compound; symmetry; method; result
TlSc4Te7; P-3m1; ML-r2SCAN; crystallographic density D_x 5.50 g/cc
Zr₆U₅Co₂O₁₅; Amm2, No. 38; ML-r2SCAN; energetic preference for ferromagnetism over the lowest-lying alternative ordering -34 meV per magnetic atom